Within ML-r²SCAN, amorphous SiO$_{2}$/HfO$_{2}$ with a dipole layer of Be oxide (10.9×10¹⁴ cations/cm²) (remark: a learned potential made the glass; this method failed a lab check; the HfO2 is largely crystalline) is found to have a Vth change of 0.054 V.
Within ML-r²SCAN, a-SiO$_{2}$/(Tb,Zr)O$_{x}$/a-HfO$_{2}$ (Tb:Zr = 75:25 in the interlayer) (remark: a learned potential made the glass; this method failed a lab check; the HfO2 is largely crystalline) is found to have a Vth change of -0.332 V.
a-SiO$_{2}$/(Ag,Nb)O$_{x}$/a-HfO$_{2}$ (Ag:Nb = 75:25 in the interlayer) was studied in ML-r²SCAN (remark: a learned potential made the glass; this method failed a lab check; the HfO2 is largely crystalline), where its Vth change equals -0.860 V.
Within ML-r²SCAN, amorphous SiO2/HfO2 with an oxide layer of 75% La and 25% Be (remark: a learned potential made the glass; this method failed a lab check; the HfO2 is largely crystalline) is found to have a Vth change of -0.515 V.
a-SiO$_{2}$/(P,Mo)O$_{x}$/a-HfO$_{2}$ (P:Mo = 75:25 in the interlayer) was studied in ML-r²SCAN (remark: a learned potential made the glass; this method failed a lab check; the HfO2 is largely crystalline), where its Vth change equals -0.457 V.
Within ML-r²SCAN, amorphous SiO2/HfO2 with an oxide layer of 75% Th and 25% Ga (remark: a learned potential made the glass; this method failed a lab check; the HfO2 is largely crystalline) is found to have a Vth change of -0.291 V.
a-SiO$_{2}$/(V,Be)O$_{x}$/a-HfO$_{2}$ (V:Be = 75:25 in the interlayer) was studied in ML-r²SCAN (remark: a learned potential made the glass; this method failed a lab check; the HfO2 is largely crystalline), where its Vth change equals -0.088 V.
amorphous SiO$_{2}$/HfO$_{2}$ with a dipole layer of Sn oxide (10.9×10¹⁴ cations/cm²) was studied in ML-r²SCAN (remark: a learned potential made the glass; this method failed a lab check; the HfO2 is largely crystalline), where its Vth change equals -0.016 V.
Within ML-r²SCAN, a-SiO$_{2}$/(Ag,Mo)O$_{x}$/a-HfO$_{2}$ (Ag:Mo = 75:25 in the interlayer) (remark: a learned potential made the glass; this method failed a lab check; the HfO2 is largely crystalline) is found to have a Vth change of -0.859 V.
a-SiO$_{2}$/(Na,Al)O$_{x}$/a-HfO$_{2}$ (Na:Al = 75:25 in the interlayer) was studied in ML-r²SCAN (remark: a learned potential made the glass; this method failed a lab check; the HfO2 is largely crystalline), where its Vth change equals -1.206 V.
Within ML-r²SCAN, amorphous SiO2/HfO2 with an oxide layer of 75% Y and 25% C (remark: a learned potential made the glass; this method failed a lab check; the HfO2 is largely crystalline) is found to have a Vth change of -0.385 V.
amorphous SiO2/HfO2 with an oxide layer of 75% Ge and 25% Zr was studied in ML-r²SCAN (remark: a learned potential made the glass; this method failed a lab check; the HfO2 is largely crystalline), where its Vth change equals -0.076 V.
amorphous SiO2/HfO2 with an oxide layer of Ag was studied in ML-r²SCAN (remark: a learned potential made the glass; this method failed a lab check; the HfO2 is largely crystalline), where its Vth change equals -0.945 V.
a-SiO$_{2}$/(Ag,U)O$_{x}$/a-HfO$_{2}$ (Ag:U = 75:25 in the interlayer) was studied in ML-r²SCAN (remark: a learned potential made the glass; this method failed a lab check; the HfO2 is largely crystalline), where its Vth change equals -0.714 V.
Within ML-r²SCAN, a-SiO$_{2}$/(Ga,Ac)O$_{x}$/a-HfO$_{2}$ (Ga:Ac = 75:25 in the interlayer) (remark: a learned potential made the glass; this method failed a lab check; the HfO2 is largely crystalline) is found to have a Vth change of -0.159 V.
a-SiO$_{2}$/(Zr,Dy)O$_{x}$/a-HfO$_{2}$ (Zr:Dy = 75:25 in the interlayer) was studied in ML-r²SCAN (remark: a learned potential made the glass; this method failed a lab check; the HfO2 is largely crystalline), where its Vth change equals -0.156 V.